Task: estimate the ML-r2SCAN result for CuCd2WO6 in P21/c.
Answer: mean electron effective mass 4.4 m_e

Task: estimate the ML-r2SCAN+rVV10 result for BL ScAgAs2Se6 (remark: this method failed a lab check).
Answer: work of separation 0.278 J/m²

Task: estimate the ML-r2SCAN result for the (310) facet of Ti4VC4N in I4/m.
Answer: work function 3.88 eV

Task: estimate the ML-r2SCAN result for Nb2PdIn in Fm-3m.
Answer: estimated band gap 0.00 eV

Q: What does ML-r2SCAN give for the V_U[0] defect in U3Ni in Pm-3m (U-rich conditions)?
A: The formation energy is 1.84 eV.

Task: estimate the ML-r2SCAN with HSE06 band edges result for the TiGa3/ZnS(110) interface (remark: this method failed a lab check).
Answer: electron barrier 1.31 eV

Task: estimate the ML-r2SCAN with HSE06 band edges result for the ScIr/Si(111) interface, with interfacial Bi (remark: this method failed a lab check).
Answer: electron barrier 0.26 eV

Task: estimate the ML-HSE06 result for the (010) facet of MgBe2Te3 in Cc (from the bulk band edges).
Answer: ionization energy 5.78 eV